Mn2Al5Ga2Ag5Mo2 (Pbam)
functional: ML-DFT-r2SCAN
reflectance trough wavelength: 527 nm

Hf2TeS6 (C2/m), Zn in an interstitial position (Zn_i)
functional: ML-r2SCAN, against HSE06's band edges
deepest defect level measured from the nearest band edge: 0.54 eV

Ba3Ga4O9 (Cmm2)
functional: ML-DFT-r2SCAN
piezoelectric stress coefficient e33 maximized over crystal orientation: 0.36 C/m²

La5Fe6Cu3Sn3Pd4 (I4/mmm)
functional: ML-DFT-r2SCAN
D(EF): 0.552 per eV per atom

Sc4TaFe5 (P4/mmm)
functional: ML-DFT-r2SCAN
reflectance trough wavelength: 465 nm

Sc3Ru2Ge (P4/mmm)
functional: ML-DFT-r2SCAN
LSPR quality factor −ε′/ε″ (λ = 633 nm): 0.08

Rb2MgPu3O12 (R-3m)
functional: ML-DFT-r2SCAN
E_form (SOC): -2.60 eV atom⁻¹

CaBi2O4 (Cmcm)
functional: ML-r2SCAN shifted to the HSE06 gap
birefringence (λ = 589 nm): 0.168

Pt5Ag (P21/m)
functional: ML-r2SCAN+rVV10
ρλ: 7.6 ×10⁻¹⁶ Ω m²

GaOBr (Pmmn), at 300 K
functional: ML-r2SCAN+rVV10
anharmonic linewidth/frequency (heat-capacity-weighted, %): 2.21

MgZn2S3 (Cc)
functional: ML-r2SCAN+rVV10 and r2SCAN
largest longitudinal piezoelectric modulus d: 2.9 pC/N

CaY5Pd6 (Cmmm)
functional: ML-DFT-r2SCAN
ρ × λ (best axis): 10.9 ×10⁻¹⁶ Ω m²